A fitted model's guesses for known or invented materials (not calculations)

- interface of InAs with In0.125Al0.875As0.4375Sb0.5625 on a (001) GaSb substrate: ML-HSE06+SOC (remark: this method failed a lab check) electron barrier from the first layer into the second 1.2 eV
- interface of GaN with MgZnO (Mg content 31.25%) on a (10−10) GaN substrate: ML-HSE06+SOC (remark: this method failed a lab check) hole barrier from the first layer into the second 0.2 eV
- bilayer AgNH3I: ML-r²SCAN+rVV10 (remark: this method failed a lab check) work of separation 0.30 J/m²
- Ca3In2As4 (Pnnm), In migration by the interstitial mechanism, charge: 2, path: the easiest: ML-HSE06 on a learned potential's paths migration barrier 0.6 eV